Rough figures, taken from calculations and perturbed at random

formula, space group, system, functional, remark, result
beta-gallium oxide, -, pair made of N incorporated on the O sublattice and Ti incorporated on the Ga sublattice (N(O)–Ti(Ga)), approximate DFT-HSE06, at or just beyond a band edge in HSE06, transition level above valence band (0/-1) 3.9 eV
cubic scandium oxide, -, oxygen–scandium divacancy (V(O)–V(Sc)), approximate DFT-HSE06, -, binding energy (positive if they attract) (v_O(0) + v_Sc(-3) → v_O–v_Sc(-3)) -0.22 eV
rutile germanium dioxide, -, "Fe hopping between interstitial positions, triply positive, unpaired electrons: 1", approximate DFT-HSE06, "By the program's test, r2SCAN's top is a crossing of two electronic states, and not a smooth saddle; If the spin changes on the way, to 3 unpaired electrons, the barrier in r2SCAN in the smaller cell could be as low as 1.03 eV; If the spin changes on the way, to 5 unpaired electrons, the barrier in r2SCAN could be as low as 0.42 eV; In HSE06 the form with 5 unpaired electrons is 0.19 eV lower, and its own barrier is 0.32 eV", migration barrier (along [0 0 1]) 1.41 eV
β-Si3N4, P63/m, Al on Si's site next to C on N's site, approximate DFT-HSE06, -, transition level above valence band (+1/0) 0.61 eV